Estimates, from a fitted model

# ML-estimated compression modulus [GPa]
Ga4Co | 95
ReBr3 (Pmmn) | 10.9
Cs2Co0.9Hg0.1Br4 | 12.7
Al0.08Ga3.92S3 | 42.8
Ta0.7W0.3B | 325
GdAgSn (P6_3mc, hexagonal) | 68
CoAgI3 | 16.8
HfO4Pt2 | 244
MnFe (Im-3m) | 137
TiSbO | 92
Zn1.078Ga1.8Ge0.1Pb0.022O4 | 180
Mg1.6Ga1.4O4 | 168
K2BaBi2Se5 | 29.7
Ti3Si0.43Ge0.57C2 | 173
Rb2CoH4(MoO5)2 | 30.1
Cs2O5S2 | 16.7